1. SrCo3(PO4)3 [Imma]: ML-r2SCAN+U pressure coefficient of the band gap dE_g/dP -5 meV/GPa
2. LiHoSe2 [R-3m]: ML-r²SCAN (remark: 4f levels left out) pressure coefficient of the band gap dE_g/dP -90 meV/GPa
3. PbNiSnS4 [Ama2]: ML-r2SCAN+rVV10 pressure coefficient of the band gap dE_g/dP -35 meV/GPa
4. V4CrH30C16SO2 [P-1]: ML-r2SCAN+rVV10 pressure coefficient of the band gap dE_g/dP 0 meV/GPa
5. Ag2CrCl4 [C2/c]: ML-r2SCAN+U pressure coefficient of the band gap dE_g/dP -70 meV/GPa
6. MgZn2CdO4 [Pna21]: ML-r²SCAN pressure coefficient of the band gap dE_g/dP 12 meV/GPa
7. Zn2Si22NiMo3H24O17 [Cm]: ML-r2SCAN+rVV10 pressure coefficient of the band gap dE_g/dP -46 meV/GPa
8. Ag2CdP2S6 [Pmc21]: ML-r2SCAN+rVV10 pressure coefficient of the band gap dE_g/dP 38 meV/GPa
9. C6H3CsP2O6 [P-1]: ML-r2SCAN+rVV10 pressure coefficient of the band gap dE_g/dP -67 meV/GPa
10. La3AsO6 [Cmc21]: ML-r2SCAN+U pressure coefficient of the band gap dE_g/dP -24 meV/GPa
11. SrAl2Sb2O7 [R32]: ML-r²SCAN pressure coefficient of the band gap dE_g/dP -41 meV/GPa
12. Gd4MoSO7 [P-1]: ML-r2SCAN+U pressure coefficient of the band gap dE_g/dP -1 meV/GPa
13. Mg3OF11 [Pc]: ML-r2SCAN+U+rVV10 pressure coefficient of the band gap dE_g/dP 0 meV/GPa
14. AgC2N2H4In [P-1]: ML-r2SCAN+rVV10 pressure coefficient of the band gap dE_g/dP -146 meV/GPa
15. (NH4)2Mg4O13 [P-1]: ML-r2SCAN+rVV10 pressure coefficient of the band gap dE_g/dP -14 meV/GPa